Approximate values from a learned model for known or invented materials (not first-principles results)

[an ML model of a dielectric-dependent hybrid with spin–orbit coupling] interface of β-Ga0.75Al1.25O3 with β-Ga1.25Al0.75O3, strained to β-Al0.25Ga1.75O3 (010) (remark: this method failed a lab check): electron barrier from the first layer into the second = -0.53 eV
[ML-r²SCAN] intermetallic DyRhIrAu2 (I-4m2), Ir_Rh + Rh_Ir antisite pair, charge: 0: energy to exchange two nearby atoms = -0.18 eV
[an ML model of the study of a defect (r²SCAN, against HSE06's band edges, with one trapped carrier's self-interaction removed)] Mg3ZnO4 (P-43m), interstitial Ni (remark: further charges may be stable): defect's formation energy in mid-gap, under the growth that favours it = 2.83 eV
[ML-r²SCAN] body-centered cubic V, Ir at infinite dilution: heat of solution from its element = -2.18 eV
[ML-r²SCAN+rVV10] lithium praseodymium selenide (LiPrSe2) (R-3m), at 300 K: isotopically pure lattice thermal conductivity = 1.86 W/(m K)
[ML-r²SCAN] intermetallic La8AgIn2 (Immm): resistivity at 300 K = 167 μΩ cm
[ML-r²SCAN] CsNb7Te5S6 (P63/m): plasma frequency = 1.38 eV
[ML-r²SCAN+rVV10] amorphous Zn85In15 oxide (remark: a learned potential made the glass): Young's modulus = 92 GPa